Learned estimates of DFT results for real and hypothetical materials (not first-principles results)

Task: estimate the ML-DFT-HSE06 result for Hf4H3N2O3PZn [P21/c, #14].
Answer: estimated band gap 1.62 eV

Q: What does ML-DFT-r2SCAN give for ZnCuCaSi2 [I-4m2, #119]?
A: The shear modulus is 61 GPa.